Surrogate-model predictions for known or invented materials (not first-principles results)

A neutral V vacancy in PdV2Te4 (space group Fd-3m) (V-rich) was studied in ML-r2SCAN+rVV10, where its defect formation enthalpy ΔH<sub>f</sub> equals 2.28 eV.

Rb3ZnCl5 (space group P212121) was studied in ML-r2SCAN and r2SCAN+rVV10, where its ε<sub>∞</sub> equals 2.50.

Within ML-r2SCAN+rVV10, a (510)-oriented surface of monoclinic HgAl<sub>4</sub>Sb<sub>4</sub>Te (space group Cm, monoclinic) is found to have a surface energy of 0.61 J/m2.

Within ML-r2SCAN with HSE06's shift, silicon yttrium boron oxynitride glass (Y/(Si+Y+B) = 0.26, B/(Si+Y+B) = 0.24, N/(N+O) = 0.17) (remark: a learned potential made the glass; this method failed a lab check) is found to have a predicted optical gap E<sub>opt</sub> from Tauc extrapolation of 5.41 eV.

cubic TaNi<sub>4</sub>Zn (space group F-43m, cubic) was studied in ML-r²SCAN, where its B<sub>0</sub> equals 224 GPa.

CaY5Al8Ga7 (space group I4/mmm) was studied in ML-r²SCAN, where its shear modulus of elasticity equals 50 GPa.

hexagonal CdHf<sub>4</sub>N<sub>3</sub> (space group P6<sub>3</sub>/mmc, hexagonal) was studied in ML-r²SCAN, where its electrical resistivity at 300 K equals 47 uOhm cm.

Within ML-r²SCAN, HfPt7Cu (space group P312) is found to have an enthalpy of formation of -0.54 eV/atom.

Within ML-HSE06+SOC, In0.1875Al0.125Ga0.6875As0.625P0.375/Ge on AlAs(001) (remark: this method failed a lab check) is found to have a valence band discontinuity ΔE<sub>v</sub> (positive if higher in the first layer) of -0.77 eV.

Within ML-r²SCAN, AlB2BiO6 (space group P-31c, No. 163) is found to have a static ε<sub>r</sub> of 17.3.

Cd(0001) on Sr2TiO4(001) (K2NiF4 structure) was studied in ML-r2SCAN+rVV10 with HSE06 band edges, where its electron injection barrier equals 0.87 eV.

the interface between Ta(110) and MgF<sub>2</sub>(110) (rutile structure) was studied in ML-r2SCAN+rVV10 with HSE06 band edges, where its electron injection barrier equals 2.64 eV.